# Learned estimates of DFT results for possibly hypothetical materials

Formula & Space group & System & Functional & Remark & Result \\
\hline
Lu4CaNaRbO8 & No. 11 & (001) surface, from the bulk band edges & ML-r2SCAN & - & E_vac − E_VBM 2.3 eV \\
Cr (110)/MoN-terminated MoN (11−20) & - & - & ML-r2SCAN+rVV10 & this method failed a lab check & work of separation 4.1 J/m^2 \\
Li3AgSe2 & Ibam & - & ML-r2SCAN & - & κL (avg., isotopically pure, 300 K, r2SCAN-BTE) 2.1 W/m·K \\
amorphous Si33S67 & - & - & ML-r2SCAN+D3 & a learned potential made the glass & formation energy E_f -0.6 eV/atom \\
Pd8As2P & No. 12 & - & ML-r2SCAN & - & predicted bandgap 0.0 eV \\
BaMo(VO4)2 & P-1 & Ba migration by the vacancy mechanism, charge: 2, path: the easiest & ML-HSE06 on a learned potential's paths & - & activation barrier for hopping 1.7 eV \\
Si4Sb4Se92 glass (at.%) & - & - & an ML model of a learned potential & - & mass density 4.1 g/cm^3 \\
Im-3m Ta(110) on R-3m KNdTe2(10-14), fit 2 & - & - & ML-r2SCAN+rVV10 & this method failed a lab check & work of separation 1.4 J/m^2 \\
β-Al1.25In0.5Ga0.25O3/β-(AlxGa1−x)2O3 (x = 0.375) interface, pseudomorphic on β-Al0.75In0.5Ga0.75O3(010) & - & - & an ML model of a dielectric-dependent hybrid+SOC & this method failed a lab check & conduction band offset Ec(β-Al0.75Ga1.25O3) − Ec(β-Al1.25In0.5Ga0.25O3) 0.3 eV \\
TaPt7 & P-6m2 & - & ML-r2SCAN & - & average linear thermal expansion coefficient at 300 K 9 ppm/°C \\
Tb2SrS4 & No. 62 & (101) surface, from the bulk band edges & ML-r2SCAN & 4f levels left out & E_vac − E_VBM 6.2 eV \\
Hf2B & No. 140 & (111) surface & ML-r2SCAN & - & E_vac − EF 3.5 eV \\
Y4Zn3Ge3Pt & No. 6 & (12-1) surface & ML-PBEsol & - & specific surface energy 1.3 J/m^2 \\
C5H4AgN2O6Re & No. 14 & - & ML-r2SCAN+rVV10 & - & CBM effective mass 8 m_e \\
Ga2(TeO3)3·3H2O & No. 161 & (10-10) surface, from the bulk band edges & ML-r2SCAN & - & E_vac − E_VBM 7.3 eV \\
Ti (10-11) [P6_3/mmc] deposited on Sr2Nb2O7 (010) [Cmc2_1] & - & - & ML-r2SCAN+rVV10 with HSE06 band edges & this method failed a lab check & barrier height ΦBn 0.0 eV \\
GeS2O6 & No. 14 & Al dopant on a Ge site & ML-r2SCAN with HSE06 band edges & further charges may be stable & trap level Et − Ev (0/-1) 2.1 eV \\
Ga0.7Ta0.3O1.8 deposited on GaN & - & - & ML-r2SCAN with hybrid band edges & a learned potential made the glass; this method failed a lab check & electron injection barrier 1.3 eV \\
Pm-3m NdCd(100) on I4mm BaSrTi2O6(110) [perovskite (100)] & - & - & ML-r2SCAN+rVV10 with HSE06 band edges & this method failed a lab check; 4f levels left out & barrier height ΦBn 0.0 eV \\
Li2SnOS2 & Imm2 & O vacancy, in the growth that favours it most & ML-r2SCAN+rVV10 with HSE06 band edges & further charges may be stable & formation energy for EF in the middle of the band gap 0.9 eV \\
Ti3Sc4O12 & No. 9 & - & ML-PBEsol & - & shear modulus of elasticity 77 GPa \\
Ru3Ti deposited on HfO2 & - & - & ML-r2SCAN & a learned potential made the glass & unrelaxed Wad 2.7 J/m^2 \\
HfSi2 on Cd2SeTe(001) & - & - & ML-r2SCAN & - & γ_int -0.1 J/m^2 \\
Zn solute in Ni at 600 K & - & - & ML-r2SCAN & - & grain boundary segregation free energy -0.2 eV \\